Machine-learning estimates, not calculations

orthorhombic Cr3C2(101) deposited on hexagonal Ru(10-10) was studied in estimated r2SCAN+rVV10, where its work of separation equals 5.68 J/m².
Within estimated r2SCAN+rVV10, cubic Co2MnGa(110) deposited on half-Heusler NbFeSb(110) (remark: this method failed a lab check: work of separation) is found to have a work of separation of 4.22 J/m².
Within estimated r2SCAN+rVV10, tetragonal PtS(101) deposited on rhombohedral AlF3(01-12) is found to have a work of separation of 0.39 J/m².
the interface between Ga(010) and orthorhombic perovskite-type CaZrO3(001) was studied in estimated r2SCAN+rVV10 (remark: this method failed a lab check: a work of adhesion's change between two substrates), where its work of separation equals 1 J/m².
Within estimated r2SCAN+rVV10, tetragonal Cu2ZnSiTe4(001) deposited on orthorhombic Sr3As4(110) is found to have a work of separation of 0.78 J/m².
Within estimated r2SCAN+rVV10, hexagonal Tm(0001) deposited on hexagonal Re(0001) is found to have a work of separation of 3.96 J/m².
Within estimated r2SCAN+rVV10, tetragonal TiAlN2(110) [rock salt (100)] deposited on tetragonal Ca4As2O(001) (remark: this method failed a lab check: work of separation) is found to have a work of separation of 0.82 J/m².
Within estimated r2SCAN+rVV10, orthorhombic RuSb2(110) deposited on trirutile MgSb2O6(001) is found to have a work of separation of 1.72 J/m².
Within estimated r2SCAN+rVV10, hexagonal WC(11-20) deposited on tetragonal MoO2(001) is found to have a work of separation of 3.72 J/m².
Within estimated r2SCAN+rVV10, Fd-3m YRh2(111) on Pnma NdGaO3(110) (remark: this method failed a lab check: work of separation) is found to have a work of separation of 2.56 J/m².
B2 YbIn(110) deposited on monoclinic Cu6Sn5(001) was studied in estimated r2SCAN+rVV10, where its work of separation equals 2.19 J/m².
Within estimated r2SCAN+rVV10, cubic NiMnSb(111) deposited on trigonal IrGe4(0001) is found to have a work of separation of 2.87 J/m².
Within estimated r2SCAN+rVV10, the interface between Ca(111) and S-terminated 211 MAX-type Ti2SC(0001) (remark: this method has passed no lab check, and failed one on pairs that react) is found to have a work of separation of 2.78 J/m².
orthorhombic Y3Ge4(001) deposited on tetragonal HgCdTe2(100) [zincblende (110)] was studied in estimated r2SCAN+rVV10 (remark: this method failed a lab check: work of separation), where its work of separation equals 1.15 J/m².
face-centered cubic Ac(111) deposited on hexagonal close-packed Lu(0001) was studied in estimated r2SCAN+rVV10, where its work of separation equals 1.94 J/m².
CsCl-type YAg(100) deposited on cubic ZnTe(110) was studied in estimated r2SCAN+rVV10 (remark: this method failed a lab check: work of separation), where its work of separation equals 1.92 J/m².
Within estimated r2SCAN+rVV10, hexagonal Mg(10-10) deposited on hexagonal Ho(0001) is found to have a work of separation of 1.92 J/m².
tetragonal MgF2(110) deposited on antifluorite K2S(110) was studied in estimated r2SCAN+rVV10, where its work of separation equals 0.52 J/m².
Within estimated r2SCAN+rVV10, hexagonal Hf(0001) deposited on tetragonal Ta2Si(101) is found to have a work of separation of 4.28 J/m².
Within estimated r2SCAN+rVV10, hexagonal Ru(0001) deposited on orthorhombic YCuS2(001) (remark: this method failed a lab check: work of separation) is found to have a work of separation of 1.09 J/m².
γ-Ni(100) deposited on orthorhombic Nb2C(100) was studied in estimated r2SCAN+rVV10, where its work of separation equals 3.79 J/m².
Within estimated r2SCAN+rVV10, cubic PbTiO3(100) deposited on tetragonal KN3(112) is found to have a work of separation of 0.76 J/m².
Within estimated r2SCAN+rVV10, the interface between Ni(001) and antifluorite-type Li2O(110) (remark: this method failed a lab check: a work of adhesion's change between two substrates) is found to have a work of separation of 1.42 J/m².
Immm CsS(010) on C2/m ZnV2O6(10-1) was studied in estimated r2SCAN+rVV10, where its work of separation equals 0.53 J/m².